These calculated values have been blurred a little, so none is exact.

The approximate PBE0 prediction for the (-/2-) defect level above the top of the valence band of a vacancy–H defect pair (V<sub>Al</sub>–H<sub>i</sub>) in AlN (aluminum nitride) is about 2.86 eV.
In the approximate HSE06 description of Al<sub>0.25</sub>Ga<sub>0.75</sub>N on GaN(0001) with H incorporated interstitially at the interface (2.85×10¹⁴ per cm²), the change in the band offsets of Al<sub>0.25</sub>Ga<sub>0.75</sub>N relative to GaN is -0.1 eV.
Next is MoTeSe on CdPSe3, where approximate r2SCAN+rVV10 with HSE06 band edges puts the CBM of MoTeSe relative to CdPSe<sub>3</sub> at about -0.23 eV.
Here the CBM of FeP<sub>2</sub> relative to CaZrO<sub>3</sub> for CaZrO<sub>3</sub>(010) covered by FeP<sub>2</sub>(101) is given by approximate r2SCAN+rVV10 with HSE06 band edges as -1.54 eV.
The approximate r2SCAN data give the diffusivity activation energy E<sub>A</sub> for Mg migration by the vacancy mechanism in Ni (Fm-3m, fcc, on Ni's site, paired with a vacancy of Ni) as about 2.4 eV.
Checked the approximate r2SCAN lowest energy found relative to the nearest-neighbour configuration for defects 3.73 Å apart in charge state -1 for Li on Ga's site next to O on N's site in wurtzite GaN (P63mc) and got about 1.11 eV.
The free energy of grain boundary segregation for Na in Al at 400 K, according to approximate r2SCAN, is -0.48 eV.
Property: most negative segregation energy; system: aluminum in nickel at 650 K; approximate r2SCAN value: 0.00 eV.
